Estimates, from a fitted model

# ML-estimated band-gap energy [electron volts]
TiBa$_{0.08}$Pb$_{0.92}$O$_{3}$ (space group P4mm): 3.60
Si$_{0.26}$S$_{0.74}$: 3.03
CsYbCoTe$_{3}$: 0.76
In$_{0.09}$Ga$_{0.91}$As$_{0.2}$P$_{0.8}$: 2.13
Cs$_{0.95}$K$_{0.05}$Fe$_{2}$Se$_{3}$: 0.69
Tl$_{0.05}$Cs$_{0.95}$I: 5.31
LiNb$_{3}$Pt$_{4}$O$_{12}$: 1.86
Cu$_{2}$MgSe$_{4}$Sn: 1.18
As$_{0.06}$Ir$_{1.94}$Ge$_{3}$Se$_{3}$: 0.75
SbTe$_{0.4}$La$_{0.6}$Rh: 0.36
SiSnS$_{3}$: 2.56
CsSn3P3: 1.32
Cu$_{2}$Te$_{7}$As$_{4}$: 0.65
K$_{2}$Be$_{2}$Si$_{2}$O$_{7}$: 7.07
C6Cl5.4Br0.6: 3.62
Li0.94Tl0.06Cl: 7.11
Rb2PtBr6: 1.81
Sb$_{2}$Sn$_{1.9}$Si$_{0.1}$Se: 0.44
Rb$_{0.25}$Cs$_{0.75}$HfAgTe$_{3}$: 0.73
Mg3GeTe2: 1.46
Mg$_{0.88}$Hg$_{0.12}$Te: 2.29
Rb$_{2}$Sb$_{4}$Se$_{7}$: 1.36
Cs$_{2}$Ge(PSe$_{3}$)$_{2}$: 1.88
InSb$_{0.21}$P$_{0.79}$: 0.91
Ce$_{2}$MnNiO$_{6}$: 1.34
Cs$_{0.1}$Rb$_{1.9}$BaNb$_{2}$Se$_{11}$: 1.54
La0.9Pr0.1MnPO: 0.98
Na4MgSi0.5Sn1.5Se6: 2.12
Cu$_{2}$Zn$_{0.9}$Co$_{0.1}$O$_{4}$: 1.32
Sc$_{2}$Re$_{2}$PbSe$_{9}$: 0.64
YRb$_{3}$Br$_{6}$: 5.20
GaSm4AsS9: 2.30